A fitted model's guesses for materials that may not exist

[ML-r2SCAN meta-GGA] rhombohedral NaErO₂ [R3̄m]: hole mass = 2.4 m_e
[ML-r2SCAN meta-GGA] orthorhombic KTaB₂O₆ [Cmc2₁]: hole mass = 2.8 m_e
[ML-r2SCAN+rVV10] monoclinic Si₄H₁₂Cu₂F₄N₂O₄ [C2/c]: hole mass = 5 m_e
[ML-r2SCAN+rVV10] FeZrF7 [Cmme]: hole mass = 7 m_e
[ML-r2SCAN+rVV10] orthorhombic Ba₂BiInTe₅ [Cmc2₁]: hole mass = 0.7 m_e
[ML-r2SCAN meta-GGA] triclinic Sr₄P₆O₁₉ [P1̄]: hole mass = 18 m_e
[ML-r2SCAN meta-GGA] tetragonal Ca₂ZnPbF₈ [I4/m]: hole mass = 4 m_e
[ML-r2SCAN+rVV10] monoclinic Cs₃Ba₅Sb₅Cl₁₀ [C2]: hole mass = 1.1 m_e